Machine-learning estimates for real and hypothetical materials (not first-principles results):

(061) Fe3Ni12Pt5 surface (space group #21) by ML-r2SCAN -> surface energy 2.08 J/m²
RbScTl2Ag2F12 (space group Fm-3m), (111) surface by ML-r²SCAN+rVV10 -> surface energy 0.40 J/m²
Mg2CdTe3 (space group Cc), (13-3) surface by ML-r2SCAN -> surface energy 0.34 J/m²
Ba7Al4Sn9 (space group Fmm2), (010) surface by ML-r2SCAN -> surface energy 0.51 J/m²
(100) KMn4O8 surface (space group #87) by ML-r²SCAN+D4 -> surface energy 0.80 J/m²
NbGa3B2 (space group P-3m1), (0001) surface by ML-r2SCAN -> surface energy 0.55 J/m²
(11-1) Pd8CuSi2 surface (space group #12) by ML-r2SCAN -> surface energy 1.55 J/m²
(112) ordered CaIn1.5Ga0.5 surface (space group #139) by ML-r2SCAN -> surface energy 0.64 J/m²
(111) K2MgHfSe4 surface (space group #10) by ML-r²SCAN+rVV10 -> surface energy 0.42 J/m²
(11-20) CaGeO3 surface (space group #161) by ML-r2SCAN -> surface energy 1.23 J/m²
Al32SbN31 (space group P-43m), (111) surface by ML-r2SCAN -> surface energy 2.46 J/m²
(130) V4MnC4 surface (space group #87) by ML-r2SCAN -> surface energy 1.85 J/m²
Mn2PdB (space group Cmcm), (061) surface by ML-r2SCAN -> surface energy 1.82 J/m²
(10-1) ZnGa3SbAu2Se5 surface (space group #14) by ML-r²SCAN+rVV10 -> surface energy 0.44 J/m²
(010) CsIn2Co2Bi2Sb3As surface (space group #63) by ML-r2SCAN -> surface energy 0.22 J/m²
(100) ScNiAuIn surface (space group #216) by ML-r2SCAN -> surface energy 1.55 J/m²
Y7InV8O32 (space group I-4), (100) surface by ML-r2SCAN -> surface energy 0.89 J/m²
(010) MgMnP4N8 surface (space group #7) by ML-r²SCAN+rVV10 -> surface energy 1.87 J/m²
SrLaCuZnSi2 (space group P3m1), (0001) surface by ML-r2SCAN -> surface energy 1.13 J/m²
(11-20) Ta3Mo3Ga2 surface (space group #155) by ML-r2SCAN -> surface energy 2.57 J/m²
(100) Cs2SiN2 surface (space group #72) by ML-r2SCAN -> surface energy 0.18 J/m²
(110) Cs surface (space group #229) by ML-r2SCAN -> surface energy 0.06 J/m²
Be4As2S (space group I-4m2), (001) surface by ML-r²SCAN+rVV10 -> surface energy 0.82 J/m²
(113) Bi4SnSe7 surface (space group #2) by ML-r²SCAN+rVV10 -> surface energy 0.37 J/m²
(010) KBa5BiZn3Ge5O21 surface (space group #3) by ML-r2SCAN -> surface energy 0.82 J/m²
(010) C7H7IN2O surface (space group #15) by ML-r2SCAN -> surface energy 0.05 J/m²
(010) Mg12VGa4AgRh3 surface (space group #59) by ML-r2SCAN -> surface energy 0.99 J/m²
(10-10) ordered Al0.5Ga0.5 surface (space group #194) by ML-r2SCAN -> surface energy 0.71 J/m²
(001) Nd3Y6InSe15 surface (space group #75) by ML-r2SCAN -> surface energy 0.58 J/m²
(10-14) Al2BiO surface (space group #166) by ML-r²SCAN+rVV10 -> surface energy 0.38 J/m²
(130) TiRu3Ga3 surface (space group #63) by ML-r2SCAN -> surface energy 1.79 J/m²
Os2TiSi (space group Fm-3m), (111) surface by ML-r2SCAN -> surface energy 3.33 J/m²